Machine-learning estimates for known or invented materials (not calculations)

orthorhombic CaRaMgSbAs (space group Cmc2_1)
functional: ML-r2SCAN+rVV10
predicted direct band gap: 1.2 eV

RbLi3Fe(C2O4)3 (space group C2/c)
functional: ML-r2SCAN+U
predicted direct band gap: 2.7 eV